| Crystal | Space group | Method | Static ε_r |
|---|---|---|---|
| BiCu2K4BP2O11 | P-1 | ML-r2SCAN | 8.5 |
| TaCuLiO4 | Pnma | ML-r²SCAN+U and HSE06 | 25.3 |
| MgSrS2 | Pmc21 | ML-r²SCAN and r²SCAN+rVV10 | 10.2 |
| C6H8BrN | Pnma | ML-r2SCAN | 4.22 |